These calculated values have been blurred a little, so none is exact

crystal  space group  system  theory  remark  result
Hf0.5Zr0.5O2 in hafnia's polar orthorhombic form, with Hf and Zr in alternate (001) planes  -  vacancy of Zr next to interstitial H  approximate HSE06  the host may rearrange around v_Zr–H_i(+1); v_Zr(0) can rearrange into a lower defect; the host may rearrange around v_Zr(0); v_Zr can rearrange into a lower defect  binding energy associated with v_Zr(0) + H_i(+1) → v_Zr–H_i(+1) 1.33 eV
monoclinic HfO2  P21/c  nearest-neighbor pair of Nb on the Hf site and substitutional N on the O sublattice  approximate HSE06  -  binding energy (positive if they attract) (N_O(-1) + Nb_Hf(+1) → N_O–Nb_Hf(0)) 0.28 eV
4H-SiC  -  vacant Si site beside P replacing a Si atom  approximate HSE06  P_Si–v_Si can rearrange into a lower defect; v_Si can rearrange into a lower defect  E_B (neutral) 2.69 eV
bixbyite In2O3  Ia-3  complex of F at an O site and F on the O site  approximate HSE06  -  binding energy of the complex formed via F_O(+1) + F_O(+1) → F_O–F_O(+2) -0.46 eV
BN  F-43m  single Be atom replacing B and substitutional Si on the B site side by side  approximate HSE06  -  binding energy of the complex formed via Be_B(-1) + Si_B(+1) → Be_B–Si_B(0) 0.78 eV
bulk 2H-MoS2  -  F occupying one S site and Ti occupying one Mo site on neighbouring sites  approximate HSE06  -  stabilization energy of the pair in F_S(+1) + Ti_Mo(-1) → F_S–Ti_Mo(0) 0.95 eV
zinc-blende GaAs  -  S on the As sublattice adjacent to Si occupying one Ga site  approximate HSE06  -  neutral-state association energy 0.41 eV
rhombohedral LaAlO3  -  interstitial H paired with a single N atom replacing O at nearest-neighbour distance  approximate HSE06  -  binding energy (positive if they attract) (N_O(+3) + H_i(+1) → N_O–H_i(+4)) -0.51 eV
wurtzite GaN  P63mc  Fe on the Ga sublattice paired with substitutional Cd on the Ga site at nearest-neighbour distance  approximate HSE06  -  binding energy (attraction positive) for Cd_Ga(+1) + Fe_Ga(0) → Cd_Ga–Fe_Ga(+1) 0.4 eV
wurtzite AlN  P63mc  Ca atom occupying an Al site paired with Zn substituting for Al  approximate HSE06  -  binding energy (positive if they attract) (Ca_Al(-1) + Zn_Al(-1) → Ca_Al–Zn_Al(-2)) -0.47 eV
β-Ga2O3  -  F on O's site next to N on O's site  approximate HSE06  -  binding energy of the pair in charge state 0 1.05 eV
cubic GaSb  -  vacancy of Ga next to interstitial H  approximate HSE06  -  binding energy for v_Ga(-2) + H_i(+1) → v_Ga–H_i(-1) 1.15 eV
rutile GeO2  P42/mnm  Ga atom occupying a Ge site paired with Ga at a Ge site  approximate HSE06  -  pair binding energy for a Fermi level at the conduction band's bottom -0.38 eV
InGaZnO4  P2/m  Sn_In-V_In complex, an ordered alloy  approximate HSE06  -  binding energy (positive if they attract) (Sn_In(+1) + v_In(-2) → Sn_In–v_In(-1)) 1.01 eV
monoclinic ZrO2  -  complex of Si on the Zr site and a H atom at an interstitial site  approximate HSE06  -  Fermi-level-dependent binding energy at the host's own trapped hole's level 0.48 eV
α-Al2O3  -  germanium in place of one aluminum atom paired with a nitrogen atom occupying an oxygen site  approximate HSE06  Ge_Al–N_O(+4) may not be converged; N_O(+4) may not be converged  complex binding energy with E_F at the valence band's top -1.38 eV
alpha-quartz SiO2  -  nearest-neighbour configuration of the S_O substitutional defect and an extra H atom between lattice sites  approximate HSE06  the host may rearrange around S_O–H_i(+2)  binding energy (positive if they attract) (S_O(+1) + H_i(+1) → S_O–H_i(+2)) -1.15 eV
zinc-blende InP  -  N_P-V_In complex  approximate HSE06  N_P–v_In(0) can rearrange into a lower defect; the host may rearrange around N_P–v_In(0); N_P–v_In can rearrange into a lower defect; v_In(0) can rearrange into a lower defect; the host may rearrange around v_In(0); v_In can rearrange into a lower defect  binding energy (positive if they attract) (between neutral defects) 0.38 eV
2H-WSe2  -  Ta_W-V_W complex  approximate HSE06  -  defect-pair binding energy for Ta_W(-1) + v_W(-1) → Ta_W–v_W(-2) -0.15 eV
silicon  -  Se occupying one Si site with Ga occupying one Si site as its nearest neighbour  approximate HSE06  -  binding energy (positive if they attract) (between neutral defects) 1.59 eV
Si2N2O  Cmc21  empty O lattice site as a nearest neighbour of the N-on-O substitution  approximate HSE06  -  binding energy (positive if they attract) (between neutral defects) -0.21 eV
bixbyite Y2O3  -  Hf on Y's site next to N on O's site  approximate HSE06  -  binding energy of the pair in charge state -1 0.3 eV
MgO  Fm-3m  Ti occupying one Mg site directly beside the H interstitial  approximate HSE06  -  energy gain upon Ti_Mg(0) + H_i(+1) → Ti_Mg–H_i(+1) 1.12 eV